Crystal, Space group, System, Theory, Remark, Result
amorphous Ta56Ga24Al14Ti6 oxide, -, -, ML-r2SCAN+rVV10, a learned potential made the glass, density 6.4 g/cm³
BaInCl3, P21/m, (10-2) surface, ML-r2SCAN+rVV10, -, surface energy 0.3 J/m²
chalcopyrite MgGeP2, -, V_P, ML-DFT-HSE06, further charges may be stable, transition level above valence band (+1/0) 0.7 eV
C18H15F2Te3O2, P-1, -, ML-r2SCAN+rVV10, -, electron effective mass 3 electron masses
Ti13Mn4Ru15, Cm, -, ML-DFT-r2SCAN, without LO-TO splitting, highest zone-center phonon 317 cm⁻¹
CuTi2As, P3m1, -, ML-DFT-r2SCAN, -, formation energy -0.6 eV per atom
AlAs0.875Sb0.125/Si0.40625Ge0.59375 on Si(001), -, -, ML-HSE06 + spin-orbit coupling, this method failed a lab check, electron barrier from the first layer into the second 0.2 eV
Zn3As2, Ia-3, "Ni_Zn, under the most favorable growth conditions for the defect", ML-r2SCAN with HSE06 band edges, further charges may be stable, formation energy with Fermi level in mid gap 0.8 eV
a-Ga-Ge-In-O (cation ratio Ga:Ge:In = 61:22:17), -, -, ML-DFT-r2SCAN, a learned potential made the glass, static dielectric constant 11
ZnCuSe2, R3m, (11-23) facet, ML-r2SCAN+rVV10, -, surface energy 0.6 J/m²
P-6m2 NbN(10-10) on P63/mmc YSF(10-10), -, -, ML-r2SCAN+rVV10 with HSE06 band edges, this method failed a lab check, electron barrier 1.8 eV
Ti2Sc2N3, C2/m, (201) facet, ML-DFT-r2SCAN, -, work function 3.3 eV
amorphous Ni56La44 oxide, -, -, ML-r2SCAN+rVV10, a learned potential made the glass, Young's modulus 83 GPa
TaFeLaSrO6, P21, -, ML-DFT-r2SCAN, -, formation energy -3.1 eV per atom
Ir4La2Ge3As, P-4m2, (001) facet, ML-DFT-r2SCAN, -, surface energy 1.3 J/m²
YAGG (Al2Ga3Y3O12), -, V_O, ML-DD-RSH-CAM, further charges may be stable, transition level above valence band (0/-1) 7.1 eV
interface of PbZrxSn1−xO3 (x = 0.75) with potassium tantalate (substrate: KTa0.5Nb0.5O3(001)), -, -, an ML model of a dielectric-dependent hybrid + spin-orbit coupling, this method failed a lab check, hole barrier from the first layer into the second 0.9 eV
LiPd (0001) on a cubic niobium nitride (100) substrate, -, -, ML-r2SCAN+rVV10, this method failed a lab check, work of separation 2.2 J/m²
VSbP, P2, (30-1) facet, an ML model of the study of adsorption in HSE06 (starting from r2SCAN's structures), -, adsorption energy of Cl by HSE06 -0.9 eV
SrBa2GeO5, Cmcm, "substitutional vanadium impurity at the Ge site, under the most favorable growth conditions for the defect", ML-r2SCAN with HSE06 band edges, further charges may be stable, formation energy with Fermi level in mid gap -0.3 eV
amorphous P89Al11 oxide, -, -, ML-r2SCAN+rVV10, a learned potential made the glass, formation energy -2.3 eV/atom
Pt3Li4Si, P2, (011) facet, ML-DFT-r2SCAN, -, surface energy 1.0 J/m²
Mo6NbSe8, P2/m, -, "ML-r2SCAN, quasi-harmonic to first order", -, mean linear thermal expansion at 300 K by r2SCAN 11 10⁻⁶/K
Y2BiO2 (001)/tetragonal barium titanate (110), -, -, ML-r2SCAN+rVV10 with HSE06 band edges, this method failed a lab check, electron barrier -0.1 eV